Compound  Space group  Functional  Remark  Highest-frequency Γ mode without LO–TO splitting [cm-1]
Ni7O24PtZr8  P4mm  ML-r²SCANh  without LO-TO splitting  737
Nb2Mo2O11  C2/m  ML-r²SCAN+U  without LO-TO splitting  1019
In3Ir  P42/mnm  ML-DFT (r2SCAN)  without LO-TO splitting  227
Al4Br3Gd13O35Si6  C2/c  ML-DFT (r2SCAN)  without LO-TO splitting  1057
calcium sulfite  P21/c  ML-DFT (r2SCAN)  without LO-TO splitting  1042
Mo4O31Si3Sn2Sr3Ti3  P-4  ML-DFT (r2SCAN)  without LO-TO splitting  1031
As5Ga2Pr4Zn  P-3  ML-r²SCAN+rVV10  without LO-TO splitting  234
CaGa6HfO18Sr6  R-3  ML-r²SCANh  without LO-TO splitting  830
Ca4Eu6H30Mn5O30  C2  ML-r²SCAN+U  without LO-TO splitting  3581
FeNi6O7  R-3  ML-r²SCAN+U  without LO-TO splitting  535
OSrTaTc  P-3m1  ML-DFT (r2SCAN)  without LO-TO splitting  497
Al4As2O9  Pbam  ML-DFT (r2SCAN)  without LO-TO splitting  988
Nb9O25W  C2  ML-r²SCAN+U  without LO-TO splitting  970
Ba7Ca2Fe7STe15  P-1  ML-r²SCAN+rVV10  without LO-TO splitting  287
iron diphosphide  I4122  ML-DFT (r2SCAN)  without LO-TO splitting  496
CsGaMo2O8  P2/c  ML-DFT (r2SCAN)  without LO-TO splitting  984
B8SbAs7  P-62m  ML-r²SCAN+rVV10  without LO-TO splitting  804
C4LaY  C2/m  ML-DFT (r2SCAN)  without LO-TO splitting  1774
Ti4In2Ge2Ir7  P1  ML-DFT (r2SCAN)  without LO-TO splitting  295
Al2Nb7O21Sc  Cc  ML-DFT (r2SCAN)  without LO-TO splitting  900
Co2P2Ra  I4/mmm  ML-DFT (r2SCAN)  without LO-TO splitting  372
Ag12LaSc3Se12  P-4  ML-DFT (r2SCAN)  without LO-TO splitting  275
Fe2H8CNCl6  P1  ML-r²SCAN+U+rVV10  without LO-TO splitting  3695
FeNbO6Zr  P312  ML-PBE0  without LO-TO splitting  773